Surrogate-model predictions

Q: What does estimated HSE06 hybrid DFT give for a nearest-neighbor Cu_Ga–W_Ga pair in β-gallium(III) oxide (remark: shallow levels aren't counted)?
A: The transition level ε(+3/+2) measured down from the CBM is 3.59 eV.

Q: What does surrogate HSE06 hybrid DFT give for a nearest-neighbor Sc_Si–Ni_i pair in 4H-silicon carbide?
A: The association energy for Sc_Si′ + Ni_i^• -> (Sc_Si–Ni_i)^× (energy released on pairing) is 1.09 eV.

Task: estimate the ML-predicted HSE06 hybrid DFT result for La on Mg's site next to Ti on Mg's site in MgO (space group Fm-3m).
Answer: association energy for La_Mg^• + Ti_Mg^× -> (La_Mg–Ti_Mg)^• (energy released on pairing) 0.23 eV

Q: What does estimated HSE06 hybrid DFT give for a nearest-neighbor P_O–F_i pair in c-indium(III) oxide?
A: The association energy for n-type limit, EF = Ec (energy released on pairing) is -0.11 eV.

Task: estimate the estimated HSE06 hybrid DFT result for a nearest-neighbor Na_Sn–Si_Sn pair in cassiterite (stannic oxide).
Answer: association energy for Na_Sn^× + Si_Sn^× -> (Na_Sn–Si_Sn)^× (energy released on pairing) 1.32 eV

Q: What does ML-estimated HSE06 hybrid DFT give for N on O's site next to a vacancy of Zr in monoclinic ZrO2 (space group P21/c) (remark: shallow levels aren't counted)?
A: The transition level ε(+4/+3) measured from the VBM is 0.42 eV.

Task: estimate the ML-predicted HSE06 hybrid DFT result for Li on Hf's site next to interstitial vanadium (V, which isn't a vacancy) in monoclinic HfO2 (space group P21/c).
Answer: association energy for Li_Hf′′′ + vanadium_i^••• -> (Li_Hf–vanadium_i)^× (energy released on pairing) 3.87 eV

Task: estimate the estimated r2SCAN meta-GGA result for Ca_i diffusion in copper(I) oxide (Cu2O) (space group Pn-3m, No. 224) (cuprite, q = +2).
Answer: migration barrier 0.33 eV

Q: What does estimated HSE06 hybrid DFT give for a nearest-neighbor Ge_In–V_As pair in CuAu-I ordered InGaAs2 (ordered alloy structure) (remark: shallow levels aren't counted)?
A: The transition level ε(+2/0) measured from the VBM is 0.49 eV.

Task: estimate the ML-estimated r2SCAN meta-GGA result for Mn migration by the vacancy mechanism in Si (space group Fd-3m) (diamond-cubic, on Si's site, paired with a vacancy of Si, charge -1).
Answer: migration barrier 1.41 eV

Q: What does ML-HSE06 hybrid DFT give for a nearest-neighbor Fe_Ga–W_In pair in IGZO (InGaZnO4) (space group P2/m, No. 10) (ordered alloy structure)?
A: The association energy for Fe_Ga′ + W_In^• -> (Fe_Ga–W_In)^× (energy released on pairing) is 0.4 eV.

Q: What does surrogate HSE06 hybrid DFT give for a nearest-neighbor Mg_Hf–N_i pair in HZO (HfZrO4) (space group Pc, No. 7) (ordered alloy structure) (remark: shallow levels aren't counted)?
A: The transition level ε(+2/+1) measured down from the CBM is 4.43 eV.

Task: estimate the estimated HSE06 hybrid DFT result for a nearest-neighbor Ca_Ga–I_N pair in wurtzite gallium(III) nitride (space group P6_3mc, No. 186) (remark: shallow levels aren't counted).
Answer: transition level ε(+2/+1) measured from the VBM 0.13 eV

Q: What does ML-predicted HSE06 hybrid DFT give for vanadium at an interstitial site complexed with vanadium at an interstitial site in cubic yttria?
A: The association energy for vanadium_i^•• + vanadium_i^•• -> (vanadium_i–vanadium_i)^•••• (energy released on pairing) is -0.85 eV.

Task: estimate the ML-estimated HSE06 hybrid DFT result for a nearest-neighbor In_Zn–F_i pair in wurtzite zinc(II) oxide.
Answer: association energy for In_Zn^• + F_i^× -> (In_Zn–F_i)^• (energy released on pairing) 0.14 eV

Q: What does ML-estimated HSE06 hybrid DFT give for a nearest-neighbor Si_N–Sn_Si pair in beta-silicon nitride?
A: The association energy for neutral pair from neutral constituents (energy released on pairing) is 1.7 eV.